Estimates from a network trained on simulations for real and hypothetical materials.

* LaBO3(100) (Pnma) grown on MoS2(0001) (P6_3/mmc): ML-r2SCAN+rVV10 with HSE06 band edges valence offset (film less substrate) -1.31 eV
* NaRhO2(0001) (R-3m) grown on SrTiO3(110) (Pm-3m): ML-r2SCAN+rVV10 with HSE06 band edges valence offset (film less substrate) 2.21 eV
* ZnAl2O4(110) (Fd-3m) grown on LaOBr(001) (P4/nmm): ML-r2SCAN+rVV10 with HSE06 band edges valence offset (film less substrate) -0.38 eV
* R-3m Ba3Nb2O8(01-12) on I4mm Pb2ZrTiO6(110) [perovskite (100)]: ML-r2SCAN+rVV10 with HSE06 band edges valence offset (film less substrate) -1.50 eV
* Te(10-10) (P3_121) grown on Bi2TeO6(010) (Cmce): ML-r2SCAN+rVV10 with HSE06 band edges valence offset (film less substrate) 2.49 eV
* R-3m RbHoS2(0001) on Pnma Ca2Ge(001): ML-r2SCAN+rVV10 with HSE06 band edges (remark: 4f levels left out) valence offset (film less substrate) -1.53 eV
* BiFeO3(11-20) (R3c) grown on CuGaS2(110) (I-42d): ML-r2SCAN+rVV10 with HSE06 band edges valence offset (film less substrate) -1.68 eV
* Pa-3 MgTe2(110) on I41/a SrWO4(001): ML-r2SCAN+rVV10 with HSE06 band edges valence offset (film less substrate) 3.86 eV